Output of a DFT surrogate for materials that may not exist

ML-DFT (r2SCAN) gives Ir5AuZn6 [Immm] a universal anisotropy index of 1.2.

ML-DFT (r2SCAN) gives tetragonal PdMn2O4 [No. 130] a universal anisotropy index of 1.3.

ML-DFT (r2SCAN) gives trigonal RaSO4 [No. 147] a universal anisotropy index of 0.9.

ML-r²SCAN+rVV10 predicts that rhombohedral Mg2TeS [No. 160] has a universal anisotropy index of 0.9.

ML-DFT (r2SCAN) gives tetragonal LaZn2Ga2 [No. 129] a universal anisotropy index of 0.28.

ML-DFT (r2SCAN) gives cubic Ta6PdIn [No. 200] a universal anisotropy index of 0.9.

ML-DFT (r2SCAN) predicts that tetragonal La2CuAu3Ga4 [No. 115] has a universal anisotropy index of 0.6.

ML-DFT (r2SCAN) gives trigonal ScAg3Co2 [No. 164] a universal anisotropy index of 1.6.

ML-DFT (r2SCAN) gives orthorhombic Sr5LaIn6 [No. 65] a universal anisotropy index of 2.4.

ML-DFT (r2SCAN) gives tetragonal Tm4Ru3Ir [No. 139] a universal anisotropy index of 0.18.

ML-DFT (r2SCAN) predicts that triclinic CaS2O7 [No. 2] has a universal anisotropy index of 4.

ML-DFT (r2SCAN) gives orthorhombic K2Pd3S4 [No. 70] a universal anisotropy index of 2.1.

ML-DFT (r2SCAN) gives tetragonal TiAuZn6 [No. 123] a universal anisotropy index of 1.1.

ML-r²SCAN+U gives rhombohedral MgNi2SbO6 [No. 146] a universal anisotropy index of 0.13.

ML-r²SCAN+rVV10 predicts that tetragonal LiCa4MnTc3As6 [No. 137] has a universal anisotropy index of 0.5.

ML-DFT (r2SCAN) gives orthorhombic LaPt3Si2 [No. 51] a universal anisotropy index of 0.8.

ML-DFT (r2SCAN) predicts that Hf6AlGa2 [P-62m] has a universal anisotropy index of 0.4.

ML-DFT (r2SCAN) gives Cu5Zn2As [I4/mmm] a universal anisotropy index of 3.

ML-DFT (r2SCAN) gives Rh3Sb [P42/n] a universal anisotropy index of 0.24.

ML-DFT (r2SCAN) gives tetragonal Y2Ni8TeS [No. 119] a universal anisotropy index of 0.26.

ML-DFT (r2SCAN) gives orthorhombic Ca2YZn4Si4 [No. 71] a universal anisotropy index of 0.17.

ML-DFT (r2SCAN) predicts that orthorhombic Fe2SrGa2Os2 [No. 71] has a universal anisotropy index of 1.5.

ML-DFT (r2SCAN) gives Mn3Ga2In3 [P-62m] a universal anisotropy index of 0.09.

ML-DFT (r2SCAN) gives monoclinic YBi2LaO6 [No. 14] a universal anisotropy index of 0.7.